A fitted model's guesses for materials that may not exist (not simulated directly).

We ran ML-HSE06 on Li2CuIrO4 (P2/m) and found that its estimated electronic band gap is 0.98 eV.